Predictions of a model fitted to DFT for real and hypothetical materials (not simulated directly)

According to ML-HSE06, tetragonal AgAsSSe [P4/nmm] has an optical polarizability of 16.1 Å³ per formula unit.
At the ML-r²SCAN+rVV10 level, monoclinic La6P5Se [C2/m] shows an elastic stiffness C13 of 53 GPa.
At the ML-r²SCAN level, tetragonal Ga9HfSc2 [P4/mmm] shows a lowest free-carrier plasma energy of 6.03 eV.
At the ML-r²SCAN+rVV10 level, a ThRh3 (110) [Pm-3m]/FeCr3 (110) [Pm-3m] stack shows a contact potential difference Φ(ThRh3) − Φ(FeCr3) of -0.42 eV.
According to ML-r²SCAN, monoclinic Au4BiGe [C2/m] has a hyperbolic bandwidth of 0.000 eV.
At the ML-r²SCAN level, tetragonal Rh3RuTe4 [I4/mmm] shows a SOC-corrected formation energy of -0.19 eV per atom.
According to ML-r²SCAN, a (031) slab of orthorhombic Cu5Pd6S [Immm] has a tensile surface stress τ averaged over in-plane directions of 1.85 N/m.
According to ML-HSE06, HTlZnF4 [I4mm] has a bandgap calculated with spin–orbit coupling (SOC) of 5.20 eV.